Predictions of a model fitted to DFT.

## orthorhombic Zr₅Cu₆Sn (Immm)
ML-r²SCAN results
plasma frequency: 2.5 eV